Calculated results with some random noise added

[approximate HSE06] monoclinic HfO2, nearest-neighbor pair of yttrium at a hafnium site and yttrium at a hafnium site: E(-1/-2) − E_VBM = 1.22 eV